Rough figures, taken from calculations and perturbed at random

| crystal | space group | system | theory | remark | result |
|---|---|---|---|---|---|
| monoclinic HfO2 | - | N at an interstitial site (N_i) | approximate HSE06 | N_i(-3) can rearrange into a lower defect; the host may rearrange around N_i(-3); N_i can rearrange into a lower defect | transition level ε(-/3-) measured down from the CBM 2.46 eV |
| cubic MgO | Fm-3m | F-vacancy pair (F_O–V_Mg) | approximate HSE06 | - | transition level ε(0/-) measured down from the CBM 5.86 eV |